Estimates, from a fitted model

# ML-estimated thermal conductivity [W m⁻¹ K⁻¹]; ML-estimated shear modulus G [GPa]; ML-estimated melting point [K]; ML-estimated volume per atom [Å³]
MoMg2O5 (molybdenum magnesium oxide) = 3.90 49 1543 12.27
PrNi4P12 (praseodymium nickel phosphide) = 7.7 80 1386 14.93
LuBr3 [P63/m] = 1.44 9 1174 33.8
NaCaF3 (sodium calcium fluoride) = 3.66 32 1274 13.81
Cs3GeMnSb3 = 0.76 9 918 39.5
HfNiGa intermetallic = 13.2 80 1593 15.41
Na3BiS3 = 0.91 15 987 23.5
trigonal Sr(HO)2 [P-3m1] = 8.5 19 1007 12.00
MgSiSb2 = 10.3 22 955 29.2
Lu4Si3O12 = 6.0 70 2333 12.51
Ti0.9Gd0.1S = 2.53 67 1901 16.53
orthorhombic InH5CPO4F [P212121] = 1.31 12 636 10.43
Ca0.49Ba0.51ZrS3 (calcium barium zirconium sulfide) = 1.20 35 1686 23.4
RbNaSe (rubidium sodium selenide) = 1.27 11 1083 30.8
NiSeSi = 5.4 63 1251 15.46
HfCrAs = 4.33 80 1963 15.95